Neural-network predictions for materials that may not exist:

Compound & Symmetry & Case & Method & Remark & Result \\
\hline
amorphous Ti$_{16.5}$Ta$_{11}$Sc$_{4.8}$O$_{67.7}$ & - & - & ML-r²SCAN+rVV10 & a learned potential made the glass & E-modulus 111 GPa \\
ZrFeGa & P3 & (11-22) surface & ML-r2SCAN meta-GGA & - & workfunction 3.93 eV \\
Li2SbAsO6 & R3 & (11-20) surface & ML-r2SCAN meta-GGA & - & γ$_{surf}$ 1.24 J/m2 \\
TiReB & Cmcm & - & ML-r2SCAN meta-GGA & - & resistivity ρ at 300 K 15.3 μΩ·cm \\
hexagonal Ti$_2$InN(0001)/SnSe(010) [Cmcm] contact & - & - & ML-r²SCAN+rVV10 with HSE06 band edges & this method failed a lab check & barrier height Φ$_{Bn}$ -0.02 eV \\
Al$_3$SnCN$_3$ & Pm & - & ML-HSE06 hybrid DFT & - & estimated energy band gap 3.42 eV \\
amorphous manganese-iron-phosphorus-hydrogen (71 at.% Mn, 15 at.% Fe, 10 at.% P and 4 at.% H) & - & - & ML-r2SCAN meta-GGA & a learned potential made the glass & ρ 6.13 g/cm³ \\
In$_{0.8125}$Ga$_{0.1875}$As$_{0.6875}$P$_{0.3125}$–ZnSe heterointerface, pseudomorphic on GaAs(110) & - & - & ML-HSE06 + spin-orbit coupling & this method failed a lab check & valence band step from ZnSe to In$_{0.8125}$Ga$_{0.1875}$As$_{0.6875}$P$_{0.3125}$ 1.12 eV \\
amorphous Si$_{20.3}$B$_{6.2}$Zr$_{6.2}$Ti$_{1.7}$O$_{65.6}$ & - & - & ML-r²SCAN+rVV10 & a learned potential made the glass & ΔE$_f$ -3.01 eV/atom \\
In0.0625Al0.5625Ga0.375N/GaAs on Al0.5Ga0.5N(0001) & - & - & ML-HSE06 + spin-orbit coupling & this method failed a lab check & conduction band step from In$_{0.0625}$Al$_{0.5625}$Ga$_{0.375}$N to GaAs -0.49 eV \\
tetragonal TeO$_2$(101)/hexagonal AlN(11$\bar{2}$0) junction, fit 3 & - & - & ML-r²SCAN+rVV10 with HSE06 band edges & - & valence band step from AlN to TeO$_2$ -0.52 eV \\
C28H32O6 & P-1 & - & ML-r²SCAN+rVV10 & - & estimated energy band gap 3.31 eV \\
Zr$_5$B$_8$Sb$_2$ & P$\bar{6}$m2 & (11$\bar{2}$2) facet & ML-RPBE & - & DFT (RPBE) adsorption energy for H* -0.74 eV \\
amorphous SiO$_2$/HfO$_2$ with a mixed-oxide dipole layer (75% Po, 25% Tb) & - & - & ML-r2SCAN meta-GGA & a learned potential made the glass; this method failed a lab check; the HfO2 is largely crystalline & V$_t$ shift -0.786 V \\
K$_2$CTe$_3$O$_{12}$ & R$\bar{3}$m & - & ML-HSE06 hybrid DFT & - & estimated energy band gap 2.87 eV \\
Ta$_3$GaN & Pm$\bar{3}$m & (111) facet & ML-r2SCAN meta-GGA & - & γ$_{surf}$ 1.57 J/m2 \\
KPF$_6$ & R$\bar{3}$m & - & ML-r2SCAN meta-GGA & - & CBM effective mass 0.64 mₑ \\
C$_{10}$H$_{12}$BN$_3$O$_2$ & P$\bar{1}$ & - & ML-r²SCAN+rVV10 & - & E$_f$ -0.26 eV/atom \\
YVO4 & I41/amd & Y migration by the interstitial mechanism, charge: 3, path: the easiest & ML-r²SCAN on a learned potential's paths & - & migration energy 0.87 eV \\
Cs$_3$NaLiTlBr$_6$ & Pm & - & ML-r²SCAN+rVV10 & - & CBM effective mass 0.88 mₑ \\
cubic HfW$_2$(110)/SiC(110) [F$\bar{4}$3m] contact & - & - & ML-r²SCAN+rVV10 with HSE06 band edges & this method failed a lab check & barrier height Φ$_{Bn}$ 0.45 eV \\
Ti & P63/mmc & dilute Fe solute & ML-r2SCAN meta-GGA & - & enthalpy of solution from the pure element 0.63 eV \\
amorphous germanium-antimony-tellurium-selenium (20 at.% Ge, 28 at.% Sb, 17 at.% Te and 35 at.% Se) & - & - & ML-r2SCAN meta-GGA & a learned potential made the glass & static relative permittivity 28.4 \\
CdTl2O4 & Fd-3m & neutral O vacancy, O-rich & ML-r2SCAN meta-GGA & - & defect formation energy 1.68 eV \\